Machine-learning estimates, not calculations

| compound | functional | remark | result |
|---|---|---|---|
| NdSe2(100)/cubic SrZrO3(100) interface | ML-r2SCAN+rVV10 | - | work of separation (WoS) 1.09 J/m² |
| P63/mmc AuSn(0001) on P-6m2 TaN(10-10) | ML-r2SCAN+rVV10 | - | work of separation (WoS) 1.13 J/m² |
| Fm-3m LaMg3(111) on Pmc21 AlGaN2(110) [wurtzite (10-10)] | ML-r2SCAN+rVV10 | this method failed a lab check: work of separation | work of separation (WoS) 2.39 J/m² |
| P-6m2 TaN(10-10) on Pm-3m HoRh(110) | ML-r2SCAN+rVV10 | - | work of separation (WoS) 2.62 J/m² |
| PtSi(100)/PdCu3(100) interface | ML-r2SCAN+rVV10 | - | work of separation (WoS) 3.27 J/m² |
| Cmcm La3TaO7(100) on Fm-3m CdO(100) | ML-r2SCAN+rVV10 | - | work of separation (WoS) 1.01 J/m² |
| Pb(001) on LaScO3(010) (orthorhombic perovskite structure) | ML-r2SCAN+rVV10 | this method failed a lab check: a work of adhesion's change between two substrates | interfacial cleavage energy 0.97 J/m² |
| CoPt(100)/KMgF3(100) interface | ML-r2SCAN+rVV10 | this method failed a lab check: work of separation | work of separation (WoS) 0.87 J/m² |